Output of a DFT surrogate (not first-principles results).

Task: estimate the ML-HSE06 + spin-orbit coupling result for the In0.3125Ga0.6875As0.4375P0.5625/GaAs heterojunction grown on GaAs(001) (remark: this method failed a lab check).
Answer: conduction band offset (GaAs relative to In0.3125Ga0.6875As0.4375P0.5625) 0.0 eV

Q: What does ML-r2SCAN on a learned potential's paths give for V(Mg) migration in rock-salt MgTe (ion charge: 2, path: the easiest)?
A: The migration energy barrier is 0.9 eV.

Task: estimate the ML-r2SCAN result for a Rh2BiSb(11-21) slab (P-6m2, no. 187).
Answer: surface energy σ 1.1 J/m2

Task: estimate the ML-HSE06 result for cubic double perovskite Sr2AlNbO6.
Answer: predicted band gap 4.6 eV

Q: What does ML-r2SCAN with HSE06 band edges give for arsenic replacing selenium in LaCuSe2 (P21/c, no. 14) (in the growth that favours it most) (remark: further charges may be stable)?
A: The energy of defect formation with the Fermi level at the gap centre is 0.7 eV.

Q: What does ML-r2SCAN give for Na4B6Bi5Sb6 (F23, no. 196) (temperature: 300)?
A: The isotropic average of the lattice thermal conductivity tensor at 300 K without isotopic disorder (phonon Boltzmann equation, r2SCAN meta-GGA) is 0.4 W/m-K.

Task: estimate the ML-HSE06 result for Li5Bi(V2O7)2 (P-1, no. 2).
Answer: predicted band gap 4.2 eV

Task: estimate the ML-r2SCAN+rVV10 result for CuBi3 (Pmna, no. 53).
Answer: modulus of rigidity (G) 12 GPa

Q: What does ML-r2SCAN with HSE06 band edges give for a rubidium vacancy in Rb2SnTe3 (C2/m, no. 12) (remark: further charges may be stable)?
A: The charge-state transition level (-/0) referenced to the VBM is 0.5 eV.

Q: What does ML-DD-RSH-CAM give for an oxygen vacancy in ZnHfO3 (R3c, no. 161) (remark: further charges may be stable)?
A: The charge-state transition level (-/0) referenced to the VBM is 6.1 eV.

Q: What does ML-r2SCAN give for Tl3AgSe2O6 (P-3, no. 147)?
A: The low-frequency dielectric constant is 17.

Task: estimate the ML-r2SCAN+rVV10 with HSE06 band edges result for Cd (0001) on BaO-terminated cubic perovskite-structured BaZrO3 (001).
Answer: n-type Schottky barrier height 1.8 eV